{"formula": "copper manganese sulfide (Cu4MnS4)", "sg": "I-42m, no. 121", "xc": "ML-DFT (r2SCAN)", "single-crystal elastic constant C66 [GPa]": 37.6}
{"formula": "Sr-Y-Zr-Ru compound Sr2YZr6Ru10", "sg": "Pna21, no. 33", "xc": "ML-DFT (r2SCAN)", "width of the energy range where the principal components of Re ε differ in sign [eV]": 0.000}